# Approximate values from a learned model for known or invented materials (not simulated directly)

Calculations on an isolated Ba solute atom in bcc Mo with ML-r2SCAN yield an E_sol relative to the pure solute element of 6.2 eV. Calculations on melt-quenched amorphous Ge0.66Sb0.03Te0.15Se0.16 with ML-r2SCAN+rVV10 (remark: a learned potential made the glass) yield a mass per unit volume of 5.2 g cm⁻³.